Estimates, from a fitted model

Columns: ML-estimated fundamental band gap [eV]; ML-estimated indentation hardness [GPa]; ML-estimated thermal conductivity [W/(m K)]
K2P2S11Ta2 2.2, 1.73, 1.3
S4Yb2Zn 2.6, 3.50, 2.4
BTe3Tl 0.9, 1.16, 0.77
Sr2.25Ba0.75Ta2CaO9 4.5, 8.1, 1.6
Sb1.83Cu0.17S3 [Pnma] 1.4, 1.10, 1.1
Yb10Se14O 1.4, 2.62, 1.2
Ce3O7W 2.0, 7.8, 1.9
MgO4PRb 7.3, 4.15, 1.8